Neither calculated nor measured, every value below is a machine-learned model's estimate of what the named method would find. Some random noise has been added.

As for a dopant-vacancy complex of composition Se3ZnV in α-Ge, the total neutral-cluster binding energy with ML-estimated HSE06 comes out at 7.7 eV.
Note on a complex of one vacancy and three Te on adjoining lattice sites in diamond cubic Si (Fd-3m, No. 227) after capturing carbon at an interstitial site: attachment energy (one extra neutral interstitial joining a neutral cluster, positive if bound) with ML-estimated HSE06 is 1.2 eV.
The ML-estimated HSE06 data give the pair binding energy (neutral defects, positive if bound) for a substitutional cobalt dopant next to interstitial ruthenium in diamond-cubic germanium as 1.5 eV.
Note that the ML-estimated HSE06 Eb (positive = bound) for neutral pair from neutral constituents for a complex of a Ge-site vacancy and a Fe substitutional on Si (V_Ge–Fe_Si) in zinc-blende SiGe (No. 216, ordered alloy) is 1.9 eV.
The ML-estimated HSE06 result for the overall binding energy of the vacancy-centred Se3TeV cluster in elemental silicon-I (remark: all defects neutral) is about 11.1 eV.
For a complex of a niobium interstitial defect and a substitutional zinc impurity at the silicon site in zinc-blende SiGe (ordered arrangement of the alloy atoms), the ML-estimated HSE06 binding energy of the complex for neutral defects (energy cost of separating the pair) is 1.6 eV.
With ML-estimated HSE06, the binding energy (positive if they attract) (between neutral defects) for the Li(i)-Ag(i) complex in Si is 1.0 eV.
For the incremental binding energy (separate cluster and interstitial minus the combined complex, all neutral) for the InV complex in Si (elemental silicon) with interstitial silver attached, the ML-estimated HSE06 value is about 3.7 eV.
If ML-estimated HSE06 is used for a single zirconium interstitial held at a monovacancy with four In substituted in its first shell in germanium, the resulting sequential binding energy (energy with which the preformed neutral cluster holds one further neutral interstitial) is about 1.0 eV.
The ML-estimated HSE06 value of the stepwise interstitial binding energy for a vacant site bordered by one Bi in substitutional positions in Ge after capturing an interstitial hafnium atom (remark: all defects neutral) is 2.7 eV.
In ML-estimated HSE06, the binding energy (positive if they attract) (between neutral defects) associated with the Ag-Cr pair (Ag_{i}–Cr_{i}) in diamond cubic Si (Fd-3m, cubic) is about 0.5 eV.
System: a vacancy with one Mg and two Bi on neighbouring lattice sites in diamond-cubic Ge (Fd-3m); functional: ML-estimated HSE06; total association energy (energy released when the vacancy and all dopants come together, all species neutral): 5.21 eV.
What does ML-estimated HSE06 give for the binding energy of the complex (isolated defects minus complex) for neutral defects of substitutional calcium on the silicon site paired with substitutional bismuth on the silicon site (Ca_Si–Bi_Si) in zinc-blende Si0.5Ge0.5 (chemically ordered alloy)? about 1.15 eV.
Note on the platinum interstitial added to the As3V cluster in Si: incremental binding energy (separate cluster and interstitial minus the combined complex, all neutral) with ML-estimated HSE06 is about 3.13 eV.
With exchange and correlation described by ML-estimated HSE06, the pair binding energy for neutral defects (positive means attraction) for the $\mathrm{Mg_{Ge}}$–$\mathrm{W_{i}}$ pair in α-germanium is 1.7 eV.
For a sodium-for-silicon substitution adjacent to a phosphorus-for-silicon substitution in zinc-blende GeSi (F-43m, ordered alloy), we find the ML-estimated HSE06 binding energy Eb for neutral pair from neutral constituents (positive means attraction) to be 1.5 eV.
For the association energy for neutral defects (energy cost of separating the pair) of the Zn–Br complex (Zn$_{Si}$–Br$_{Si}$) in silicon, ML-estimated HSE06 yields 2.4 eV.
Going by ML-estimated HSE06, the binding energy E_b (neutral pair from neutral constituents, positive = bound) for Zr on Si's site next to interstitial Al in diamond cubic Si (Fd-3m) should be 1.6 eV.
